| Compound | Symmetry | System | Theory | Remark | (0/+) level relative to the valence band maximum [eV] |
|---|---|---|---|---|---|
| Ag2MgSiSe4 | I-4 | interstitial H | ML-HSE06 | further charges may be stable | 1.4 |